the trigonal Sm2O2S(01-11)/trigonal Si3N4(10-10) interface was studied in ML-r2SCAN+rVV10 with HSE06 band edges (remark: 4f levels left out), where its VBO (Sm2O2S − Si3N4) equals -0.3 eV.